Properties predicted by machine learning for possibly hypothetical materials:

PdMoRhO6 (P-31c); ML-DFT (r2SCAN); saturation magnetization: 0.109 T
Sr2TiCu3O7 (P4/mmm); ML-DFT (r2SCAN); saturation magnetization: 0.001 T
K2NaMnCl6 (I4/m); ML-r2SCAN+U+rVV10; saturation magnetization: 0.190 T
SrPu2Se5 (P2/m); ML-r2SCAN+rVV10; saturation magnetization: 0.446 T
LaMnCo2 (Cmcm); ML-DFT (r2SCAN); saturation magnetization: 0.374 T
Sc2Co4Zr3As (P4mm); ML-DFT (r2SCAN); saturation magnetization: 0.071 T
Ru6GaSb (Pm-3); ML-DFT (r2SCAN); saturation magnetization: 0.123 T
Fe2MnO3 (Imma); ML-DFT (r2SCAN); saturation magnetization: 0.002 T